{"formula": "rhombohedral CHfZr2", "sg": "R-3m", "xc": "ML-r2SCAN meta-GGA", "remark": "without LO-TO splitting", "highest zone-center phonon [cm⁻¹]": 513}